{"formula": "LaBa2TeO6", "sg": "C2/m", "xc": "ML-HSE06", "reflectance R (hν < Eg)": 0.121}
{"formula": "ZrLa2N2Se2", "sg": "I4/mmm", "xc": "ML-r2SCAN", "reflectance R (hν < Eg)": 0.248}
{"formula": "BaLi2I4", "sg": "I-42d", "xc": "ML-r²SCAN and PBEsol+U", "reflectance R (hν < Eg)": 0.102}
{"formula": "wurtzite-derived Mg2PN3", "xc": "ML-r2SCAN", "reflectance R (hν < Eg)": 0.116}